According to ML-DFT (r2SCAN), Ga-doped Cu at 600 K has a segregation free energy at grain boundaries (ΔF_seg) of -0.23 eV.
According to ML-G0W0 with spin-orbit coupling, hexagonal CaLiP in #186 has a predicted energy band gap of 2.27 eV.
At the ML-r2SCAN with HSE06 band edges level, O vacancy in YInCo2O6 in Pn-3m (remark: further charges may be stable) shows a (+/0) defect level above the top of the valence band of 2.32 eV.
According to ML-DFT (r2SCAN), a-NbAlWB (atomic ratio Nb:Al:W:B = 61:18:5:16) (remark: a learned potential made the glass) has a density of 7.51 g cm⁻³.
At the ML-DFT (r2SCAN) level, Os-doped Pt at 800 K shows a segregation free energy at grain boundaries (ΔF_seg) of 0.02 eV.
At the ML-DFT (r2SCAN) level, SrLi6Ca2Si3Te12 in P21/m shows an ε_elec from r2SCAN of 6.22.
At the ML-DFT (r2SCAN) level, a largely disordered IrMg gate electrode on a-ZrO2 (remark: a learned potential made the glass) shows an unrelaxed Wad of 3.94 J/m^2.
According to ML-r2SCAN+rVV10, RbNaTiCl6 in P-31c has an average electron effective mass of 18.7 m0.
At the ML-r2SCAN with HSE06 band edges level, YIr2 on 3C-SiC(110) (remark: this method failed a lab check) shows an electron barrier height of 0.70 eV.
According to ML-DFT (r2SCAN), monoclinic Al5CsS8 in #12 has an electronic contribution to the dielectric constant of 5.21.
At the ML-hybrid DFT (HSE06) level, lithium replacing magnesium in rhombohedral SnSc2MgO6 in #146 (remark: further charges may be stable) shows a (0/−) defect level above the top of the valence band of 0.77 eV.
At the ML-DFT (r2SCAN) level, Sr2Ta2Te7 in Cmcm shows a shear modulus of 15.1 GPa.
At the ML model of a dielectric-dependent hybrid+SOC level, LaAl0.25Y0.75O3/Ba0.5Pb0.5Zr0.75Ti0.25O3 on KTa0.25Nb0.75O3(001) (remark: this method failed a lab check) shows a conduction band offset ΔEc (positive if lower in LaAl0.25Y0.75O3) of -2.51 eV.
At the ML-r2SCAN+U level, rhombohedral BaCo3C4O12 in #146 shows an effective hole mass of 7.1 m0.
At the ML-DFT (r2SCAN) level, NiAs2/AlAs (110) shows a specific interface energy γi of 1.13 J/m^2.
At the ML-hybrid DFT (HSE06) level, non-crystalline La29.4Si8.8O61.8 (remark: a learned potential made the glass) shows a predicted E_gap (incl. tail states) of 5.16 eV.
According to ML-DFT (r2SCAN), Co2CuIr7Rh2 in P4/mmm has a shear modulus of 165 GPa.
At the ML-DFT (r2SCAN) level, Al2Ga3Co17Ge12 in P6/mmm shows a predicted energy band gap of 0.00 eV.
At the ML-DFT (r2SCAN) level, Tl6MgF8 in R-3 shows an electronic contribution to the dielectric constant of 3.67.
At the ML-r2SCAN+rVV10 level, the TaN (110)/ML PdS2 contact shows a work per unit area to rigidly separate the interface of 4.81 J/m^2.
According to ML-DFT (r2SCAN), hexagonal PdZnUSeO10 in #194 (temperature: 300) has a κL (avg., isotopically pure, 300 K, r2SCAN-BTE) of 7.2 W/(m·K).
At the ML model of the study of a defect (r2SCAN+rVV10, against HSE06's band edges) level, interstitial Fe in RbHo2Cu3S5 in Cmcm (remark: further charges may be stable) shows a defect formation energy E_f (EF at midgap, most favorable chemical potentials) of 2.55 eV.
According to ML-r2SCAN+rVV10, amorphous Al54Ca38Si8 oxide (remark: a learned potential made the glass) has a modulus of elasticity in tension of 94 GPa.
According to ML-DFT (r2SCAN), a neutral Te vacancy in CuHg2InTe4 in Pmn21 (Te-rich) has an E_form of 1.55 eV.
According to ML-DFT (r2SCAN), tetragonal Pt12Rh3Mn in #123 has a bulk modulus K of 254 GPa.
According to ML-DFT (r2SCAN), orthorhombic MgMn3SiBiS7 in #34 has a formation energy of -0.96 eV atom⁻¹.
According to ML-DFT (r2SCAN), tetragonal Nb4SiSeS3 in #140 has a bulk modulus K of 27.7 GPa.
According to ML-DFT (r2SCAN), the (010) surface of AuCuZrS3 in Cmcm has an ionisation energy of 5.27 eV.
At the ML-DFT (r2SCAN) level, In3Ga2 in Cmmm shows a formation energy of 0.09 eV atom⁻¹.
At the ML-r2SCAN+rVV10 level, orthorhombic Np2OF8 in #71 shows a formation energy of -3.59 eV atom⁻¹.
At the ML-HSE06 on a learned potential's paths level, strontium diffusion via vacancies in tetragonal distrontium stannate (Sr2SnO4) in #139 (ion charge: 2, path: the easiest) shows a migration energy of 1.27 eV.
According to ML-r2SCAN, quasi-harmonic to first order, monoclinic Ag2InYTe4 in #12 has a mean linear thermal expansion coefficient at 300 K from r2SCAN of 17.8 10⁻⁶/K.